Estimated by a model fitted to DFT

ML-predicted r²SCAN gives B<sub>i</sub> diffusion in rhombohedral LaAlO<sub>3</sub> (charge state -1) a migration barrier of 1.84 eV.
ML-estimated r²SCAN predicts that La<sub>i</sub> diffusion in tetragonal ZrO<sub>2</sub> (charge state +3) has a migration barrier of 2.27 eV.
estimated r²SCAN gives P migration by the interstitial mechanism in SiC (P63mc) (4H, charge 0) a migration barrier of 1.45 eV.
ML-HSE06 predicts that O<sub>i</sub>-Cl<sub>Si</sub> in diamond cubic Si has a binding energy (positive means attraction) for (Cl<sub>Si</sub>-O<sub>i</sub>)<sup>•••</sup> formed from Cl<sub>Si</sub><sup>•••</sup> + O<sub>i</sub><sup>×</sup> of 0.51 eV.
ML-predicted HSE06 gives interstitial Co next to interstitial Mn in wurtzite GaN (P63mc) a binding energy (positive means attraction) for E<sub>F</sub> at the CBM of 0.64 eV.
ML-HSE06 predicts that Al on W's site next to Mo on W's site in 2H-WSe2 (P63/mmc) has a binding energy (positive means attraction) for neutral pair from neutral constituents of -0.03 eV.
surrogate HSE06 gives Sb<sub>Ge</sub>-Cl<sub>O</sub> in tetragonal GeO<sub>2</sub> (remark: shallow levels aren't counted) a (+2/+1) defect level above the top of the valence band of 3.66 eV.
ML-HSE06 gives Cl<sub>i</sub>-N<sub>C</sub> in diamond (C) (remark: shallow levels aren't counted) a (+2/+1) defect level above the top of the valence band of 0.64 eV.
ML-HSE06 gives O<sub>N</sub>-In<sub>Al</sub> in wurtzite AlN (P6<sub>3</sub>mc, no. 186) a binding energy (positive means attraction) for neutral pair from neutral constituents of 0.75 eV.
ML-HSE06 gives Be<sub>i</sub>-K<sub>Hf</sub> in o-HfO<sub>2</sub> (Pca2<sub>1</sub>, no. 29) a binding energy (positive means attraction) for (K<sub>Hf</sub>-Be<sub>i</sub>)′′′′′ formed from K<sub>Hf</sub>′′′ + Be<sub>i</sub>′′ of -0.21 eV.
ML-predicted HSE06 predicts that Cl<sub>i</sub>-O<sub>Ge</sub> in Ge-I (remark: shallow levels aren't counted) has a (+1/0) defect level below the bottom of the conduction band of 0.33 eV.
ML-estimated HSE06 predicts that Mn<sub>i</sub>-P<sub>Si</sub> in zircon-type ZrSiO<sub>4</sub> (remark: shallow levels aren't counted) has a (-2/-3) defect level below the bottom of the conduction band of 0.06 eV.
ML-HSE06 gives Cu<sub>i</sub>-Lu<sub>Zr</sub> in ordered Hf<sub>0.5</sub>Zr<sub>0.5</sub>O<sub>2</sub> (Pc, no. 7) (long-range-ordered alloy) a binding energy (positive means attraction) for neutral pair from neutral constituents of 4.65 eV.
ML-HSE06 predicts that Ge<sub>Sc</sub>-Be<sub>Sc</sub> in cubic Sc<sub>2</sub>O<sub>3</sub> has a binding energy (positive means attraction) for neutral pair from neutral constituents of 4.17 eV.
estimated HSE06 gives H<sub>i</sub>-Ni<sub>Si</sub> in sinoite (Si<sub>2</sub>N<sub>2</sub>O) a binding energy (positive means attraction) for (Ni<sub>Si</sub>-H<sub>i</sub>)′ formed from Ni<sub>Si</sub>′′ + H<sub>i</sub><sup>•</sup> of 2.97 eV.
estimated HSE06 gives Sr<sub>Be</sub>-Li<sub>Be</sub> in wurtzite BeO (P6<sub>3</sub>mc, no. 186) a binding energy (positive means attraction) for (Li<sub>Be</sub>-Sr<sub>Be</sub>)′′′ formed from Li<sub>Be</sub>′ + Sr<sub>Be</sub>′′ of -0.56 eV.
ML-predicted HSE06 gives H<sub>i</sub>-Fe<sub>B</sub> in h-BN (P6<sub>3</sub>/mmc, no. 194) (remark: shallow levels aren't counted) a (+1/0) defect level above the top of the valence band of 1.29 eV.
estimated HSE06 predicts that F<sub>i</sub>-O<sub>In</sub> in cubic In<sub>2</sub>O<sub>3</sub> has a binding energy (positive means attraction) for neutral pair from neutral constituents of 2.48 eV.
ML-estimated HSE06 gives Cu<sub>i</sub>-v<sub>Zn</sub> in sphalerite (ZnS) a binding energy (positive means attraction) for (v<sub>Zn</sub>-Cu<sub>i</sub>)<sup>×</sup> formed from v<sub>Zn</sub>′ + Cu<sub>i</sub><sup>•</sup> of 2.24 eV.
ML-predicted HSE06 predicts that C on Si's site next to Si on O's site in alpha-quartz SiO2 (P3221) (remark: shallow levels aren't counted) has a (+1/0) defect level above the top of the valence band of 3.11 eV.
ML-estimated HSE06 predicts that Cu on Ga's site next to Zr on Ga's site in CuAu-I ordered InGaAs2 (P-4m2) (an ordered alloy) (remark: shallow levels aren't counted) has a (0/-1) defect level above the top of the valence band of 0.06 eV.
estimated HSE06 predicts that W<sub>La</sub>-Fe<sub>La</sub> in hexagonal La<sub>2</sub>O<sub>3</sub> has a binding energy (positive means attraction) for E<sub>F</sub> at the CBM of -0.39 eV.
estimated HSE06 gives migration of the Nb<sub>Zn</sub>–v<sub>Zn</sub> pair in zinc blende ZnSe (charge state -2) a migration barrier of 1.71 eV.
surrogate HSE06 predicts that a defect pair of vanadium in an interstitial position and a B atom occupying a Mg lattice site in rock salt MgO (remark: shallow levels aren't counted) has a (0/-1) defect level above the top of the valence band of 5.7 eV.
estimated HSE06 gives Ca on Ga's site next to interstitial Cu in β-Ga2O3 (C2/m) (remark: shallow levels aren't counted) a (+2/+1) defect level above the top of the valence band of 0.3 eV.
ML-HSE06 gives Ta<sub>In</sub>-As<sub>In</sub> in cubic InP (F-43m, no. 216) a binding energy (positive means attraction) for (As<sub>In</sub>-Ta<sub>In</sub>)<sup>••••</sup> formed from As<sub>In</sub><sup>••</sup> + Ta<sub>In</sub><sup>••</sup> of -1.03 eV.
ML-estimated HSE06 predicts that N<sub>O</sub>-Fe<sub>Al</sub> in corundum (Al<sub>2</sub>O<sub>3</sub>) has a binding energy (positive means attraction) for (Fe<sub>Al</sub>-N<sub>O</sub>)<sup>•</sup> formed from Fe<sub>Al</sub><sup>×</sup> + N<sub>O</sub><sup>•</sup> of 0.77 eV.
surrogate HSE06 gives Te<sub>P</sub>-Cl<sub>P</sub> in zinc blende GaP (F-43m, no. 216) a binding energy (positive means attraction) for neutral pair from neutral constituents of 0.25 eV.
estimated HSE06 predicts that Hf on Cu's site next to In on Cu's site in Cu2O (Pn-3m) (remark: shallow levels aren't counted) has a (+1/0) defect level above the top of the valence band of 1.62 eV.
ML-predicted HSE06 gives Li<sub>Sn</sub>-K<sub>Sn</sub> in α-SnO (P4/nmm, no. 129) a binding energy (positive means attraction) for (K<sub>Sn</sub>-Li<sub>Sn</sub>)′′ formed from K<sub>Sn</sub>′ + Li<sub>Sn</sub>′ of -0.02 eV.
ML-HSE06 predicts that Zn<sub>i</sub>-Sn<sub>Zn</sub> in zincite (ZnO) has a binding energy (positive means attraction) for (Sn<sub>Zn</sub>-Zn<sub>i</sub>)<sup>••••</sup> formed from Sn<sub>Zn</sub><sup>••</sup> + Zn<sub>i</sub><sup>••</sup> of -1.9 eV.
ML-r²SCAN gives In<sub>i</sub> diffusion in garnet Y<sub>3</sub>Al<sub>5</sub>O<sub>12</sub> (charge state +1) a migration barrier of 0.76 eV.